compound & space group & case & method & remark & result \\
\hline
CaPdNi$_2$Ge & I4mm, no. 107 & - & ML-DFT-r2SCAN & - & formation energy -0.44 eV atom⁻¹ \\
(0001)-oriented CsSbTeO$_6$ surface & P$\bar{3}$1c, no. 163 & - & ML-DFT-r2SCAN & - & ionization potential 5.40 eV \\
MgSiN$_2$ & Pna2$_1$, no. 33 & C on the N site (CN) & ML-r2SCAN with HSE06 band edges & further charges may be stable & (0/−) defect level above the top of the valence band 2.10 eV \\
BaSn0.25Ti0.75O3/Ba0.5Sr0.5TiO3 on KNbO3(001) & - & - & an ML model of a dielectric-dependent hybrid with spin–orbit coupling & this method failed a lab check & valence band lineup (BaSn$_{0.25}$Ti$_{0.75}$O$_3$ measured from Ba$_{0.5}$Sr$_{0.5}$TiO$_3$) -0.32 eV \\